Estimates, from a fitted model

Columns: ML-estimated average atomic volume [Å³]; ML-estimated coefficient of linear thermal expansion [10⁻⁶/K]
SrTeCO5 | 14.39, 17.4
ZrClO (Pmmn) | 18.47, 14.8
SrNdCuO₂(BO₃) | 12.02, 12.3
SrNd₂Mo₄O₁₆ | 14.81, 9.9
Na₂CaHfSi₂O₇F₂ | 12.76, 10.2
NaAlS₂ | 22.0, 18.1
Y5Mg5Al12Fe4P6 | 17.39, 12.6
ZrCa₂InSi₂ | 22.9, 12.8
MnMo₂S₄ | 17.69, 9.1
Fe5P3 | 11.44, 12.4
BeGa4HgS8 | 20.7, 8.3
Sb₃H₅C₅O₃F | 13.50, 24.6
La₂MnCuO₆ | 11.77, 11.3
Mn₄AsS₄ | 18.93, 14.3
SrAl₈C₂ | 16.24, 11.2
Cs₂NaRhF₆ | 16.86, 29.6
CsAuI4 | 42.5, 39.1
LiTi₂Ga₅O₁₂ (Pbam) | 10.64, 9.7
Ca₃Rb₃P₄Al | 29.0, 19.5
SmGa3 | 20.0, 17.2
Ag₆Mo₂BrO₇F₃ | 15.18, 18.5
GaFeBi₃Se₇ | 25.9, 12.5
Li₂AgGa | 15.48, 24.9
TcTeF₄ | 16.32, 20.1